Approximate values: calculated results with some random noise added.

The approximate LDA (VASP, on a learned potential's structure) prediction for the segregation energy per defect of a Σ5(310) grain boundary in Mo with S at interstitial site 1 and O at interstitial site 2 is -2.49 eV.
Applied to a (20-23) grain boundary in Ru with O in hole 1 and O in hole 3 and O for its roomy atom, approximate r2SCAN gives the segregation energy per defect as -1.86 eV.
The approximate HSE06 (Ansatz, on a learned potential's structure, coarse mesh) functional places the segregation energy per defect for a Σ = 19 (331) rhodium grain boundary with a substitutional fluorine solute on the expanded site at about -2.91 eV.
For the O-decorated Ru (20-21) grain boundary (interstitial sites 1 and 2 occupied), the approximate r2SCAN (VASP, on a learned potential's structure, coarse mesh) segregation energy per defect is about -1.88 eV.
The table lists the approximate r2SCAN segregation energy per defect for a Σ19 grain boundary on the (331) plane of iridium with phosphorus in interstitial hole 1 as -2.40 eV.
System: a Σ5(310) grain boundary in molybdenum with phosphorus replacing the host atom at the small-volume site; functional: approximate r2SCAN (Ansatz, relaxing); segregation energy per defect: -2.38 eV.
Density functional theory with approximate r2SCAN puts the segregation energy per defect for a (10-11) grain boundary in Ru with C in hole 3 and C for its tight atom at -0.81 eV.
The predicted segregation energy per defect for a (10-12) grain boundary in Ru with S in hole 1, using approximate r2SCAN, is -1.44 eV.
System: a Σ5(210) grain boundary in Ir with O in hole 2 and F for its roomy atom and B for its tight atom, in a 2-fold cell; functional: approximate LDA (Quantum ESPRESSO, on a learned potential's structure); segregation energy per defect: about -0.89 eV.
At the approximate LDA (Quantum ESPRESSO, on a learned potential's structure) level, the segregation energy per defect for the P-doped Ir Σ27(115) grain boundary (interstitial site 1) is about -2.9 eV.
Entry for a Ru (11-21) grain boundary with co-segregated O (interstitial position 1) and C (interstitial position 3): approximate r2SCAN (VASP, on a learned potential's structure, coarse mesh) segregation energy per defect = -0.3 eV.
Property: segregation energy per defect; system: a Σ5(210) grain boundary in Rh with B in hole 1 and P for its roomy atom; approximate HSE06 (VASP, on a learned potential's structure, coarse mesh) value: about -1.2 eV.
For a (10-11) GB in Ru with O substituting for Ru at the site of large Voronoi volume, the segregation energy per defect expected from approximate r2SCAN (Ansatz, relaxing) is -0.60 eV.
This section concerns W Σ11(332) GB + B_i (site 2) + O_i (site 3) + Si_W (loose site), whose segregation energy per defect in approximate r2SCAN is -2.0 eV.
Our approximate r2SCAN estimate of the segregation energy per defect for a Σ3 (110) twist grain boundary in Mo with substitutional S at the tight site is -0.8 eV.
Going by approximate r2SCAN (Ansatz, on a learned potential's structure, mesh ang: 32), the segregation energy per defect for a Σ17(410) grain boundary in Cu with a vacancy at the loose site should be 0.2 eV.
If approximate r2SCAN (Ansatz, grain ang: 14, mesh ang: 32, relaxed ang: 9) is used for a Σ3(111) grain boundary in Co with substitutional N at the tight site (4-fold supercell), the resulting segregation energy per defect is about 1.22 eV.
For the Mo Σ11(113) grain boundary with C at interstitial site 1, the segregation energy per defect expected from approximate LDA (Quantum ESPRESSO, on a learned potential's structure) is -2.63 eV.
